Estimated by a model fitted to DFT

ML-r2SCAN meta-GGA predicts that Ni interstitial migration in rutile titania in P4₂/mnm, #136 (+4 charge state) has a migration barrier of 1.85 eV.